| compound | theory | electron injection barrier [eV] |
|---|---|---|
| barium tungstate (101) with a rhodium(001) overlayer | ML-r2SCAN+rVV10 with HSE06 band edges | 2.5 |
| Si-ended lanthanum oxyorthosilicate (010) with a silver(001) overlayer | ML-r2SCAN+rVV10 with HSE06 band edges | 2.3 |
| magnesium titanate (0001) with a vanadium(110) overlayer | ML-r2SCAN+rVV10 with HSE06 band edges | 0.4 |
| Be(0001) on SiO2(100) (rutile structure) | ML-r2SCAN+rVV10 with HSE06 band edges | 3.4 |
| brookite-structured titanium dioxide (110) with a sodium(110) overlayer | ML-r2SCAN+rVV10 with HSE06 band edges | 0.2 |
| BaO-ended barium stannate (001) with a titanium nitride (001) overlayer | ML-r2SCAN+rVV10 with HSE06 band edges | -0.7 |
| Cu(001) on CdF2(111) (fluorite structure) | ML-r2SCAN+rVV10 with HSE06 band edges | 0.4 |
| Ir(111) on SiC(110) (zinc blende structure) | ML-r2SCAN+rVV10 with HSE06 band edges | 0.9 |
| strontium fluoride (111) with a sodium(110) overlayer | ML-r2SCAN+rVV10 with HSE06 band edges | 1.6 |
| yttrium orthovanadate (100) with a strontium(111) overlayer | ML-r2SCAN+rVV10 with HSE06 band edges | 0.2 |
| boron oxide (01−11) with an iridium(111) overlayer | ML-r2SCAN+rVV10 with HSE06 band edges | 4.0 |
| vanadium pentoxide (001) with a Cu₃Au(111) overlayer | ML-r2SCAN+rVV10 with HSE06 band edges | 0.5 |
| lanthanum oxide (0001) with a chromium(110) overlayer | ML-r2SCAN+rVV10 with HSE06 band edges | 1.1 |
| sodium chloride (001) with a CuZn(110) overlayer | ML-r2SCAN+rVV10 with HSE06 band edges | 3.4 |
| β-silicon nitride-structured silicon nitride (10−10) with a ruthenium aluminide (110) overlayer | ML-r2SCAN+rVV10 with HSE06 band edges | 3.5 |
| Nb(110) on GeO2(101) (rutile structure) | ML-r2SCAN+rVV10 with HSE06 band edges | 0.4 |